Estimated by a model fitted to DFT

Compound	System	Theory	Migration barrier [eV]
rock-salt MgO	N_i in the +3 charge state	ML-r2SCAN	1.27